Estimates, from a fitted model

For each compound: ML-estimated isotropic shear modulus [GPa]; ML-estimated heat conductivity [W/(m K)]
MnCr2C: 128, 9.0
Mn2AlSi2: 89, 10.3
Ga5Co (F-43m): 45.6, 18.3
MgAs2: 19.6, 3.98
LaEr2H6GaO9: 41.0, 1.72
FeBAs2H5NO9: 20.9, 1.52
Co4Ge3: 74, 8.1
Cu2C: 59, 25.9
SiH11SO6: 9.3, 1.33
RbGaSiS4: 13.0, 1.32
CoFeF6: 32.2, 3.67
Pt0.03Ag0.97: 32.3, 326
Ti2AlC0.25N0.75: 120, 25.5
CdTeO4: 43.8, 6.2
RbYF4: 22.7, 2.52
Cs2GeBr4: 6.2, 0.363
W0.95Mo0.05O2: 110, 13.1
SiNiO3: 79, 7.1
Ta5In3: 61, 10.0
Zn3Bi2: 15.1, 1.81
Mg4OF6: 61, 8.1
Mo2Si (Fd-3m): 123, 20.8
LaAl0.18Ni4.82: 60, 30.1
Ti2AlC0.08N0.92: 118, 29.8
Y12Al2S21: 33.4, 1.60
MgIn2F8: 34.7, 3.37
TaW2 (Fd-3m): 112, 39.8
Al0.64Sb0.16Co6.32W0.88: 95, 12.9
Cr2ZnC: 92, 12.5
OCoNi: 54, 19.9
Hf5B6: 181, 49.3
Mn3Si0.18S0.82: 57, 2.82